These calculated values have been blurred a little, so none is exact.

The approximate r²SCAN+rVV10 with HSE06 band edges value of the valence band offset ΔE_v (positive if lower in HfS2) for a HfS2/GeBi2Te4 heterobilayer (remark: this method failed a lab check: barrier for holes) is about 1.54 eV.
Using approximate r²SCAN+rVV10 with HSE06 band edges, we find that the valence band offset ΔE_v (positive if lower in ZrSe3) for a ZrSe3/Cu2WS4 heterobilayer (remark: this method failed a lab check: barrier for holes) is about 0.15 eV.
Our approximate r²SCAN+rVV10 with HSE06 band edges estimate of the valence band offset ΔE_v (positive if lower in YOBr) for an YOBr/BN heterobilayer (remark: this method failed a lab check: barrier for holes) is about 1.0 eV.
In the case of Mo0.25W0.75Se2 on WS2 (remark: this method failed a lab check: barrier for holes), the valence band offset ΔE_v (positive if lower in Mo0.25W0.75Se2) from approximate r²SCAN+rVV10 with HSE06 band edges is 0.00 eV.
Based on approximate r²SCAN+rVV10 with HSE06 band edges, the valence band offset ΔE_v (positive if lower in MgAl2S4) for a MgAl2S4/antimonene heterobilayer (remark: this method failed a lab check: barrier for holes) is estimated at about 1.70 eV.
Note on a WSTe/MoxW1−xS2 (x = 0.5) heterobilayer (remark: this method failed a lab check: barrier for holes): valence band offset ΔE_v (positive if lower in WSTe) with approximate r²SCAN+rVV10 with HSE06 band edges is -1.53 eV.
The approximate r²SCAN+rVV10 with HSE06 band edges prediction for the valence band offset ΔE_v (positive if lower in LaOBr) of a LaOBr/PtSe2 heterobilayer (remark: this method failed a lab check: barrier for holes) is 1.68 eV.
The approximate r²SCAN+rVV10 with HSE06 band edges number for the valence band offset ΔE_v (positive if lower in PtTe2) of a PtTe2/ZnPS3 heterobilayer (remark: this method failed a lab check: barrier for holes) is -2.2 eV.
Evaluating the valence band offset ΔE_v (positive if lower in Mo0.25W0.75Te2) for Mo0.25W0.75Te2 on ZrS2 (remark: unreliable, as it has next to no gap; this method failed a lab check: barrier for holes) with approximate r²SCAN+rVV10 with HSE06 band edges gives -1.72 eV.
The valence band offset ΔE_v (positive if lower in CF) for a CF/HfS2 heterobilayer (remark: this method failed a lab check: barrier for holes), according to approximate r²SCAN+rVV10 with HSE06 band edges, is 2.17 eV.
When a BiOCl/ZrNBr heterobilayer (remark: this method failed a lab check: barrier for holes) is treated with approximate r²SCAN+rVV10 with HSE06 band edges, the valence band offset ΔE_v (positive if lower in BiOCl) is 0.6 eV.
The approximate r²SCAN+rVV10 with HSE06 band edges valence band offset ΔE_v (positive if lower in SnSe2) for a SnSe2/ZrSe3 heterobilayer (remark: this method failed a lab check: barrier for holes) is about 1.08 eV.
